Neural-network predictions for known or invented materials (not first-principles results)

With ML-r2SCAN meta-GGA, we obtain for Zr5Ge3 on α-Ga2O3(11-20) an interfacial energy per unit area (γ_int) of -3.65 J/m2. With ML-r2SCAN meta-GGA, we obtain for β-Ga2O3(100) contacted by ruthenium an interfacial energy per unit area (γ_int) of 3.07 J/m2. With ML-r2SCAN meta-GGA, we obtain for gallium nitride (0001) contacted by PdGa an interfacial energy per unit area (γ_int) of 1.61 J/m2. Calculations on silicon(111) contacted by vanadium digermanide with ML-r2SCAN meta-GGA yield an interfacial energy per unit area (γ_int) of 1.09 J/m2.